Properties predicted by machine learning for materials that may not exist (not calculations).

At the ML-r2SCAN level, orthorhombic GeIn5Sr6 [Cmmm] shows a reflectance (450 nm) of 55.6 %.
According to ML-r2SCAN, monoclinic La8Sn2Zn [C2/m] has a reflectance (450 nm) of 56.3 %.
At the ML-r2SCAN level, hexagonal InRh4Si [P-62m] shows a reflectance (450 nm) of 55.0 %.
According to ML-r2SCAN, trigonal calcium digermanide (CaGe2) [P-3m1] has a reflectance (450 nm) of 51.1 %.
At the ML-r2SCAN level, Ba4Ag3Al [Pmm2] shows a reflectance (450 nm) of 42.1 %.
According to ML-r2SCAN, Mn6AlIn [Pmm2] has a reflectance (450 nm) of 46.6 %.
At the ML-r2SCAN level, tetragonal Co2NRuZr [P4/mmm] shows a reflectance (450 nm) of 52.5 %.
At the ML-r2SCAN level, tetragonal CrRu2Zn [P4/mmm] shows a reflectance (450 nm) of 62.4 %.
At the ML-r2SCAN level, monoclinic Mn2Rh3 [C2/m] shows a reflectance (450 nm) of 63.4 %.
According to ML-r2SCAN, tetragonal Ca5Rh3 [I4/mcm] has a reflectance (450 nm) of 48.7 %.
According to ML-r2SCAN, tetragonal GaMg2Sn [P4/mmm] has a reflectance (450 nm) of 77.6 %.
According to ML-r2SCAN, orthorhombic As2Fe2HfZr [Imm2] has a reflectance (450 nm) of 46.5 %.